{"formula": "monoclinic Cs4MgTi2Se9O14", "sg": "Cm, No. 8", "case": "neutral vacant Ti site (Va_Ti), Ti-rich", "xc": "ML-r2SCAN meta-GGA", "ΔE_f [eV]": 10.15}
{"formula": "monoclinic FrSbAs", "sg": "C2/m, No. 12", "case": "temperature: 300", "xc": "ML-r2SCAN+rVV10", "average lattice thermal conductivity κ_L at 300 K without isotope scattering (Boltzmann transport equation, r2SCAN) [W/m-K]": 0.75}